Calculated results with some random noise added

BeO in P63mc, Pt migration by the interstitial mechanism, wurtzite, charge 0; approximate HSE06 hybrid DFT; migration barrier (within the (0 0 1) plane) 1.26 eV
alpha-Al2O3 in R-3c, N on O's site next to interstitial Cu; approximate HSE06 hybrid DFT (remark: the host may rearrange around N_O–Cu_i(-2)); transition level below conduction band (0/-2) 1.09 eV
Si2N2O in Cmc21, As migration by the interstitial mechanism, orthorhombic, charge +1; approximate r2SCAN meta-GGA (remark: At the highest saddle the closed shell isn't the lowest electronic state; If the spin changes on the way, to 2 unpaired electrons, the barrier in r2SCAN could be as low as 0.53 eV; If the spin changes on the way, to 2 unpaired electrons, the barrier in HSE06 could be as low as 0.58 eV); migration barrier (along [0 0 1]) 1.11 eV
monoclinic gallium(III) oxide, complex formed by beryllium substituting for gallium and titanium substituting for gallium; approximate HSE06 hybrid DFT; binding energy (positive if they attract) (Be_Ga(-1) + Ti_Ga(0) → Be_Ga–Ti_Ga(-1)) -0.7 eV
zircon (ZrSiO4), complex formed by an oxygen vacancy and a zirconium vacancy; approximate HSE06 hybrid DFT; binding energy (positive if they attract) (v_O(+2) + v_Zr(-2) → v_O–v_Zr(0)) 3.01 eV
hexagonal boron nitride in P63/mmc, hexagonal, diffusion of nitrogen-site carbon via nitrogen vacancies, q = 0; approximate r2SCAN meta-GGA; migration barrier (in all three dimensions) 5.63 eV
CuAu-type InGaAs2, complex formed by tin substituting for indium and interstitial hydrogen, chemically ordered alloy; approximate HSE06 hybrid DFT; binding energy (positive if they attract) (Sn_In(+1) + H_i(+1) + 2 e⁻ → Sn_In–H_i(0)) 0.11 eV
baddeleyite-type hafnia, complex formed by magnesium substituting for hafnium and interstitial copper; approximate HSE06 hybrid DFT; transition level above valence band (-1/-3) 5.24 eV